Estimated by a model fitted to DFT

formula, symmetry, case, theory, migration barrier [eV]
monoclinic hafnium dioxide, P2_1/c, "diffusion of the Re_Hf-V_Hf complex, q=-3", surrogate HSE06, 3.52